{"compound": "RbI (100) [Fm-3m] with a BeF2 (10-11) [P3_121] overlayer", "method": "ML-r2SCAN+rVV10 with HSE06 band edges", "conduction offset (film less substrate) [eV]": 1.01}